Surrogate-model predictions

Cmce Ga(111) on R3m NiS(11-20)
functional: ML-predicted r2SCAN+rVV10
W_sep: 1.46 J/m^2

hexagonal Zr5Ge3(10-10)/cubic CoSi2(111) junction
functional: ML-predicted r2SCAN+rVV10
W_sep: 3.69 J/m^2

tetragonal Nb5Te4(110)/hexagonal Ru(10-10) junction
functional: ML-predicted r2SCAN+rVV10
W_sep: 2.55 J/m^2

cubic FeRh(110)/hexagonal Ru2B3(10-10) junction
functional: ML-predicted r2SCAN+rVV10
W_sep: 4.59 J/m^2

B2 NdZn(100)/B2 PrHg(100) junction
functional: ML-predicted r2SCAN+rVV10
W_sep: 2.87 J/m^2

trigonal CaMg2Sb2(0001)/hexagonal LaBr3(10-10) junction
functional: ML-predicted r2SCAN+rVV10
W_sep: 0.38 J/m^2

Cmc21 MoP2(010) on P63/mmc Ti3SiC2(0001)
functional: ML-predicted r2SCAN+rVV10
W_sep: 3.75 J/m^2

hexagonal CaP(10-10)/orthorhombic Sr2Ta2O7(010) junction
functional: ML-predicted r2SCAN+rVV10
W_sep: 1.19 J/m^2

orthorhombic PtSi(011)/chalcopyrite CuBS2(101) junction
functional: ML-predicted r2SCAN+rVV10
remark: this method failed a lab check: work of separation
W_sep: 1.67 J/m^2

P6/mmm LaGa2(10-12) on P4/mmm NbIr(110)
functional: ML-predicted r2SCAN+rVV10
W_sep: 3.09 J/m^2

hexagonal Ti2GaC(0001)/rhombohedral SbI3(01-12) junction
functional: ML-predicted r2SCAN+rVV10
remark: this method failed a lab check: work of separation
W_sep: 2.75 J/m^2

Fm-3m Rh2P(110) on Pnma Pt2Ge3(100)
functional: ML-predicted r2SCAN+rVV10
W_sep: 2.61 J/m^2

β-DyH2(111)/hexagonal NbN(10-10) junction
functional: ML-predicted r2SCAN+rVV10
W_sep: 2.35 J/m^2

SnSe(100) (Pnma)/monoclinic Te2O5(100) junction
functional: ML-predicted r2SCAN+rVV10
W_sep: 1.09 J/m^2

face-centered cubic Au(111)/hexagonal Ta3AlC2(0001) junction
functional: ML-predicted r2SCAN+rVV10
W_sep: 3.94 J/m^2

cubic LaB6(111)/fcc Cu(100) junction
functional: ML-predicted r2SCAN+rVV10
W_sep: 2.3 J/m^2

Pm-3m CoAl(110) on P21/m Y2S3(10-1)
functional: ML-predicted r2SCAN+rVV10
remark: this method failed a lab check: work of separation
W_sep: 1.05 J/m^2

CuAu(101)/Mo2N(100) (anti-anatase structure) stack
functional: ML-predicted r2SCAN+rVV10
remark: this method has passed no lab check, and failed one on pairs that react
W_sep: 2.73 J/m^2

L12 ThRh3(100)/AlB2-type ThNi2(0001) junction
functional: ML-predicted r2SCAN+rVV10
W_sep: 4.6 J/m^2

rhombohedral InSe(0001)/cubic Tl2PtCl6(111) junction
functional: ML-predicted r2SCAN+rVV10
W_sep: 0.27 J/m^2

hexagonal Hf(10-11)/cubic CoGa(110) junction
functional: ML-predicted r2SCAN+rVV10
W_sep: 3.91 J/m^2

Pt(111)/TiSi2(010) (C54 structure) stack
functional: ML-predicted r2SCAN+rVV10
remark: this method has passed no lab check, and failed one on pairs that react
W_sep: 4.19 J/m^2

β-Co(100)/ferroelectric orthorhombic HfO2(110) junction
functional: ML-predicted r2SCAN+rVV10
remark: this method failed a lab check: work of separation
W_sep: 1.87 J/m^2

P42/mnm Ti2N(111) on P63/mmc Ru(10-10)
functional: ML-predicted r2SCAN+rVV10
W_sep: 5.44 J/m^2

pyrochlore Bi2Ru2O7(100)/tetragonal TaO2(110) junction
functional: ML-predicted r2SCAN+rVV10
W_sep: 2.03 J/m^2

cubic MgAg(110)/cubic ZrRu(100) junction
functional: ML-predicted r2SCAN+rVV10
W_sep: 3.1 J/m^2

CsCl-type HoRh(110)/tetragonal TaO2(110) junction
functional: ML-predicted r2SCAN+rVV10
W_sep: 2.4 J/m^2

trigonal Sb2Te(0001)/cubic TiC(100) junction
functional: ML-predicted r2SCAN+rVV10
W_sep: 0.66 J/m^2

orthorhombic Y4C5(010)/cubic ErNiSb(110) junction
functional: ML-predicted r2SCAN+rVV10
remark: this method failed a lab check: work of separation
W_sep: 2.36 J/m^2

Ca(111)/Li3PO4(110) (lithiophosphate structure) stack
functional: ML-predicted r2SCAN+rVV10
remark: this method failed a lab check: a work of adhesion's change between two substrates
W_sep: 0.48 J/m^2

Pnma Pt3Ge2(100) on I4/mcm W5Si3(110)
functional: ML-predicted r2SCAN+rVV10
W_sep: 4.24 J/m^2

P-3m1 Co2AlSi2(0001) on Pnma Ni2Si(001)
functional: ML-predicted r2SCAN+rVV10
W_sep: 3.2 J/m^2